According to ML-r2SCAN+rVV10 with HSE06 band edges, a film of C49 HfGe₂(010) on cubic Si(110) (remark: this method failed a lab check) has an n-type barrier height of 0.58 eV.
At the ML-r2SCAN+rVV10 with HSE06 band edges level, a film of tetragonal NbP(101) on rhombohedral MgPdF₆(011̄2) (remark: this method failed a lab check) shows an n-type barrier height of 0.84 eV.
According to ML-r2SCAN+rVV10 with HSE06 band edges, a film of cubic Laves phase ZrW₂(111) on zircon-type HfSiO₄(101), fit 3 (remark: this method failed a lab check) has an n-type barrier height of 2.77 eV.
At the ML-r2SCAN+rVV10 with HSE06 band edges level, a film of tetragonal Nb₅Te₄(100) on cubic Sc₂O₃(110) (remark: this method failed a lab check) shows an n-type barrier height of 2.07 eV.
At the ML-r2SCAN+rVV10 with HSE06 band edges level, a film of cubic Ir(111) on tetragonal CuAlS₂(101) (remark: this method failed a lab check) shows an n-type barrier height of 1.90 eV.
At the ML-r2SCAN+rVV10 with HSE06 band edges level, a film of B2 SmRh(110) on orthorhombic MgB₄(100) (remark: this method failed a lab check; 4f levels left out) shows an n-type barrier height of 1.00 eV.
At the ML-r2SCAN+rVV10 with HSE06 band edges level, a film of hexagonal TaB₂(0001) on rhombohedral KYS₂(0001) (remark: this method failed a lab check) shows an n-type barrier height of 3.02 eV.
At the ML-r2SCAN+rVV10 with HSE06 band edges level, a film of cubic BaMoO₃(100) on cubic CdSe(110) (remark: this method failed a lab check) shows an n-type barrier height of -0.12 eV.